- Ti₇GeO₁₆ in Immm, titanium vacancy (V_{Ti}): ML-DFT-HSE06 (remark: further charges may be stable) (+1/0) thermodynamic transition level above the valence band edge 0.83 eV
- double perovskite Ba₂GdSbO₆, oxygen-site chlorine (Cl_{O}): ML-DFT-HSE06 (remark: further charges may be stable) (+1/0) thermodynamic transition level above the valence band edge 4.50 eV
- CaGeO₃ in C2/c, oxygen vacancy (V_{O}): ML-r2SCAN with HSE06 band edges (remark: further charges may be stable) (+1/0) thermodynamic transition level above the valence band edge 2.00 eV
- Zn₃InGaO₆ in R3m, gallium-site silicon (Si_{Ga}): ML-DFT-HSE06 (remark: further charges may be stable) (+1/0) thermodynamic transition level above the valence band edge 2.79 eV
- MgS in F-43m, O on S's site: ML-r2SCAN with HSE06 band edges (remark: further charges may be stable) (+1/0) thermodynamic transition level above the valence band edge 0.26 eV
- In₃PO₄ in P6₃, indium-site tin (Sn_{In}): ML-DFT-HSE06 (remark: further charges may be stable) (+1/0) thermodynamic transition level above the valence band edge 0.74 eV
- KLaTe2 in P-31m, N on Te's site: ML-DFT-HSE06 (remark: further charges may be stable) (+1/0) thermodynamic transition level above the valence band edge 0.37 eV
- Ca₂Mg₂GeSi in P4mm, magnesium-site aluminum (Al_{Mg}): ML-DFT-HSE06 (remark: further charges may be stable) (+1/0) thermodynamic transition level above the valence band edge 0.45 eV
- ErScSeS2 in Pnma, Rh on Se's site: ML-r2SCAN with HSE06 band edges (remark: further charges may be stable; 4f levels left out) (+1/0) thermodynamic transition level above the valence band edge 0.81 eV
- SrBi₆O₄(PO₄)₄ in P1̄, strontium-site lanthanum (La_{Sr}): ML-r2SCAN with HSE06 band edges (remark: further charges may be stable) (+1/0) thermodynamic transition level above the valence band edge 4.19 eV
- AgNdMo₂O₈ in Pbcn, neodymium vacancy (V_{Nd}): ML-r2SCAN with HSE06 band edges (remark: further charges may be stable; 4f levels left out) (+1/0) thermodynamic transition level above the valence band edge 0.55 eV
- Si₁₆C₁₅N in Cm, silicon interstitial (Siᵢ): ML-r2SCAN with HSE06 band edges (remark: further charges may be stable) (+1/0) thermodynamic transition level above the valence band edge 1.66 eV
- KS₂O₃ in Cc, oxygen-site nitrogen (N_{O}): ML-r2SCAN with HSE06 band edges (remark: further charges may be stable) (+1/0) thermodynamic transition level above the valence band edge 1.34 eV
- Ca₄SbAsO in I4mm, arsenic on the oxygen site (As_{O}): ML-DFT-HSE06 (remark: further charges may be stable) (+1/0) thermodynamic transition level above the valence band edge 0.78 eV
- ZnC₂O₄ in P2₁/c, oxygen-site bromine (Br_{O}): ML-r2SCAN with HSE06 band edges (remark: further charges may be stable) (+1/0) thermodynamic transition level above the valence band edge 3.25 eV
- NaZnSnSb in P6₁, tin on the sodium site (Sn_{Na}): ML-DFT-HSE06 (remark: further charges may be stable) (+1/0) thermodynamic transition level above the valence band edge 0.51 eV
- ScPSe₃S in P1̄, sulfur-site fluorine (F_{S}): ML-DFT-HSE06 (remark: further charges may be stable) (+1/0) thermodynamic transition level above the valence band edge 0.76 eV
- CsScF₄ in Ama2, fluorine vacancy (V_{F}): ML-DFT-HSE06 (remark: further charges may be stable) (+1/0) thermodynamic transition level above the valence band edge 7.36 eV
- Ca₂SiSe₄ in Pnma, calcium-site yttrium (Y_{Ca}): ML-DFT-HSE06 (remark: further charges may be stable) (+1/0) thermodynamic transition level above the valence band edge 2.94 eV
- Ba₂MgSi₂O₇ in C2/c, oxygen vacancy (V_{O}): ML-r2SCAN with HSE06 band edges (remark: further charges may be stable) (+1/0) thermodynamic transition level above the valence band edge 2.96 eV
- CdBeSe₂ in Pna2₁, selenium interstitial (Seᵢ): ML-DFT-HSE06 (remark: further charges may be stable) (+1/0) thermodynamic transition level above the valence band edge 0.50 eV
- hexagonal YInO₃ in P6₃cm, yttrium-site magnesium (Mg_{Y}): ML-DD-RSH-CAM (remark: further charges may be stable) (+1/0) thermodynamic transition level above the valence band edge 1.70 eV
- Al₂TiO₅ in Cmcm, aluminum-site silicon (Si_{Al}): ML-r2SCAN with HSE06 band edges (remark: further charges may be stable) (+1/0) thermodynamic transition level above the valence band edge 3.86 eV
- MgGa₂Se₂S₂ in R3̄m, magnesium on the gallium site (Mg_{Ga}): ML-r2SCAN+rVV10 with HSE06 band edges (remark: further charges may be stable) (+1/0) thermodynamic transition level above the valence band edge 0.46 eV
- (H₃O)KSO₄ in Pna2₁, potassium-site lanthanum (La_{K}): ML-DFT-HSE06 (remark: further charges may be stable) (+1/0) thermodynamic transition level above the valence band edge 5.68 eV
- Mg₂ZnAs₂ in P3m1, zinc-site europium (Eu_{Zn}): ML-r2SCAN with HSE06 band edges (remark: further charges may be stable) (+1/0) thermodynamic transition level above the valence band edge 0.33 eV
- CdGeN₂ in I4̄2d, cadmium-site zinc (Zn_{Cd}): ML-r2SCAN with HSE06 band edges (remark: further charges may be stable) (+1/0) thermodynamic transition level above the valence band edge 0.11 eV
- MgZnF4 in I41/a, Se on F's site: ML-r2SCAN with HSE06 band edges (remark: further charges may be stable) (+1/0) thermodynamic transition level above the valence band edge 3.43 eV
- MgHgCd₂Te₄ in I4̄2m, mercury-site europium (Eu_{Hg}): ML-r2SCAN+rVV10 with HSE06 band edges (remark: further charges may be stable) (+1/0) thermodynamic transition level above the valence band edge 0.30 eV
- B-type Tb₂O₃, terbium-site manganese (Mn_{Tb}): ML-r2SCAN with HSE06 band edges (remark: further charges may be stable; 4f levels left out) (+1/0) thermodynamic transition level above the valence band edge 1.90 eV
- YTaO₄ in P2/c, oxygen-site fluorine (F_{O}): ML-r2SCAN with HSE06 band edges (remark: further charges may be stable) (+1/0) thermodynamic transition level above the valence band edge 4.65 eV
- CaCdSn2As4 in I-4, As vacancy: ML-DD-RSH-CAM (remark: further charges may be stable) (+1/0) thermodynamic transition level above the valence band edge 0.49 eV